Estimates, from a fitted model

Sample: Al3Sc2Yb3O12. Known ML-estimated static dielectric constant: 17.
Sample: Fe1.9Co0.1SiO4. Known ML-estimated thermal conductivity: 6.0 W/(m K).
Sample: Si0.27IrS1.73. Known ML-estimated band gap: 1.35 electron volts.
Sample: Ca3Cr2Si3Te12. Known ML-estimated bulk modulus: 32.4 GPa.